Estimates, from a fitted model

For each compound: ML-estimated bulk modulus [GPa]; ML-estimated characteristic Debye temperature [kelvins]; ML-estimated shear modulus μ [GPa]
Ti3Si0.8Ge0.2C2 = 180 765 139
Sr2CrBO5 (Ima2) = 110 462 59
LuGe2 = 85 284 47.0
Mn3O3N = 110 432 46.1
TiCu2O4 = 110 451 52
Tb3SiO = 97 310 55
OMo2 = 271 398 85
La2BrN3O = 62 279 31.7
Ge5S4O (R3m) = 29.7 246 17.5
Al(FeO)2 = 165 507 70
Cs2WH6SeO10 = 21.0 202 9.0
YbPtGa = 110 197 31.2
Ga4AsSe3 = 38.0 235 22.5
Hf2C = 162 321 77
Rb5LaI8 = 10.8 109 5.5
Ba2AuSbO6 = 109 301 43.9
Sc0.96Y0.04Al3 = 87 600 69
P2S5 (phosphorus pentasulfide) = 10.4 210 8.5
Na6Se15Sb8 = 28.0 184 13.6
MoC (molybdenum monocarbide) = 351 756 238
ZnCuSb = 74 255 31.1
Al3Te4 = 26.4 197 14.3
Sm2NiGa4Ge2 (I4/mmm) = 87 287 40.0
In0.3234Ga0.2156Nb3S4 = 110 323 52
Al0.1Fe0.9O2H = 135 580 64
EuZnAsBr = 35.1 195 18.8
YSn4 = 58 216 23.3
MnP2 (manganese diphosphide) = 137 709 130
CdZn2 = 56 271 31.5
Be2TiS4 = 73 472 41.5
Na7Sc4P3Se17 = 27.0 202 13.0
ZnGe2O6 = 81 407 37.8